| formula | symmetry | case | method | remark | result |
|---|---|---|---|---|---|
| In0.8125Al0.1875As0.8125Sb0.1875–In0.1875Al0.8125As0.25Sb0.75 heterointerface on In0.5625Al0.4375P(001) | - | - | ML-HSE06 + spin-orbit coupling | this method failed a lab check | hole barrier from the first layer into the second -0.17 eV |
| orthorhombic Li15Pr2Y3US17 | Pnma, no. 62 | - | ML-DFT-r2SCAN | - | hole mass 10.0 m_e |
| AgScO2 | R-3m | Sn on O's site | ML-DFT-HSE06 | further charges may be stable | transition level above valence band (+1/0) 1.67 eV |
| tetragonal Ta2Tc(102) surface | I4/mmm, no. 139 | - | ML-DFT-r2SCAN | - | work function 4.25 eV |
| P4/nmm BaHCl(001) on I-42d AgGaS2(110) | - | - | ML-r2SCAN+rVV10 with HSE06 band edges | - | valence offset (film less substrate) -0.50 eV |
| Al0.125Ga0.875As0.625Sb0.375–MgSe heterointerface on CdS(110) | - | - | ML-HSE06 + spin-orbit coupling | this method failed a lab check | electron barrier from the first layer into the second 0.45 eV |
| orthorhombic Ca3ZnIr2 | Pnma, no. 62 | - | ML-DFT-r2SCAN | - | shear modulus 25.8 GPa |
| STe2O6 bilayer | - | - | ML-r2SCAN+rVV10 | this method failed a lab check | work of separation 0.389 J/m² |